amorphous Mg50Al9Se41 was studied in ML-r²SCAN (remark: a learned potential made the glass), where its static dielectric constant equals 11.0.

amorphous Se36As27Te26S11 was studied in ML-r²SCAN (remark: a learned potential made the glass), where its static dielectric constant equals 15.7.

Within ML-r²SCAN, amorphous 89.5HfO2-6.1Al2O3-4.4La2O3 (mol%) (remark: a learned potential made the glass) is found to have a static dielectric constant of 18.7.

Within ML-r²SCAN, amorphous 77ZnO-15SiO2-8TiO2 (mol%) (remark: a learned potential made the glass) is found to have a static dielectric constant of 12.0.

amorphous H31C49Si15O5 (density 2.289 g/cm³) was studied in ML-r²SCAN (remark: a learned potential made the glass), where its static dielectric constant equals 8.0.

amorphous 28.8Y2O3-48.5TiO2-22.7Ta2O5 (mol%) was studied in ML-r²SCAN (remark: a learned potential made the glass), where its static dielectric constant equals 22.1.

Within ML-r²SCAN, amorphous Si0.82W0.18O1.09N0.727 (remark: a learned potential made the glass) is found to have a static dielectric constant of 7.13.

Within ML-r²SCAN, amorphous Si0.52Sr0.26Y0.22O0.937N0.462 (remark: a learned potential made the glass) is found to have a static dielectric constant of 11.6.